Estimates, from a fitted model

# ML-estimated Debye characteristic temperature [K]
Hf2SnGe (P63/mmc) | 260
Na0.63Ca0.37Cu3Ru4O12 | 530
PtLaGe<sub>3</sub> | 280
Ag<sub>0.79</sub>Cd<sub>0.21</sub> | 200
IrPrC<sub>2</sub> (Cc) | 330
TaGdB<sub>4</sub> | 630
Re<sub>3</sub>LaO<sub>12</sub> (P6<sub>3</sub>/m) | 230
Pt<sub>3</sub>Cd<sub>2</sub> (P6<sub>3</sub>/mmc) | 250
Mn<sub>2</sub>TlS<sub>2</sub> | 200
CsLi<sub>5</sub>ZnAs<sub>3.84</sub>P<sub>0.16</sub>O<sub>14</sub> | 370
Fe<sub>6</sub>LaGe<sub>6</sub> (Immm) | 430
Hf<sub>1.74</sub>Ni<sub>2</sub>Sn<sub>1.26</sub> | 310
LaRh3O2 (P6/mmm) | 340
V<sub>0.78</sub>Co<sub>0.22</sub> | 480
KGaW<sub>2</sub>O<sub>8</sub> (C2/c) | 280
Pb<sub>1.42</sub>Al<sub>0.58</sub>Pd | 170
MgNiSi | 470
VAsOBr8 (Pnma) | 120
NiSrGdO<sub>4</sub> | 410
SnAg<sub>2</sub>SrO<sub>2</sub>Se<sub>2</sub> | 200
Sn<sub>2</sub>CaSb<sub>2</sub> | 210
PtSb<sub>1.57</sub>In<sub>0.43</sub> | 230
NbPPt | 320
TiP<sub>2</sub> (Pnma) | 640